{"formula": "GeRe₂Si (101̄1)", "sg": "P6̄m2", "xc": "ML-RPBE", "oxygen adsorption energy calculated with the RPBE functional [eV]": -0.51}